Surrogate-model predictions

Fm-3m Ca(100) on P4/mmm TiAlN2(001) [rock salt (100)] / surrogate r2SCAN+rVV10 / ideal work of separation (W_sep): 0.87 J m⁻²
NdPt2(111)/MnIr(112) junction / surrogate r2SCAN+rVV10 / ideal work of separation (W_sep): 3.61 J m⁻²
chrome carbide (001)/niobium carbide (100) junction / surrogate r2SCAN+rVV10 / ideal work of separation (W_sep): 3.54 J m⁻²
Pm-3m NbRh3(100) on Fd-3m MgCu2(100) / surrogate r2SCAN+rVV10 / ideal work of separation (W_sep): 3.64 J m⁻²